Estimates from a network trained on simulations for real and hypothetical materials (not first-principles results)

ML-r2SCAN+rVV10 predicts that Zn19.3Al9.6In8.8Ga6.1O56.1 glass (remark: a learned potential made the glass) has a formation energy of -2.1 eV/atom.
an ML model of a dielectric-dependent hybrid with spin–orbit coupling gives SrZrO3/SrZr0.25Ti0.75O3 on LaYO3(001) (remark: this method failed a lab check) an Ev(SrZrO3) - Ev(SrZr0.25Ti0.75O3) of -0.7 eV.
ML-r2SCAN+U predicts that dicalcium cuprate (Ca2CuO3) [Immm, no. 71] (remark: without LO-TO splitting) has a highest Γ-point phonon frequency of 584 cm^-1.
ML-r²SCAN gives Cs2KInH6 [Fm-3m, no. 225] a hole effective mass mp* of 1.0 m₀.
ML-r2SCAN+rVV10 gives the orthorhombic Ca3SiO(001)/tetragonal CuGaS2(101) interface (remark: this method failed a lab check) a work per unit area to separate the interface into two free surfaces of 1.6 J/m2.
an ML model of a learned potential predicts that Te20.9Sc9.3Mg7.1O62.8 glass has a ρ of 4.3 g/cm3.
ML-r²SCAN gives RhRu3Ga3 (121) [P4/m, no. 83] a workfunction of 4.8 eV.
ML-r²SCAN predicts that Ga4In5 [Cmmm, no. 65] has a formation energy of 0.1 eV/atom.
ML-r²SCAN gives ordered Na0.5Li0.5YbF4 [Cmcm, no. 63] an electron effective mass m* of 46 m₀.
ML-r²SCAN predicts that CsLaP4O12 [P21] has a clamped-ion dielectric permittivity ε(∞) of 2.6.
ML-r²SCAN predicts that the neutral Zr vacancy in zirconium diboride (ZrB2) [P6/mmm, no. 191] (Zr-rich) has an energy of formation of 5.7 eV.
ML-BEEF-vdW, on RPBE's structures predicts that W2Cu3Ga3 (010) [Immm, no. 71] has a BEEF-vdW hydrogen adsorption energy E_ads of -0.3 eV.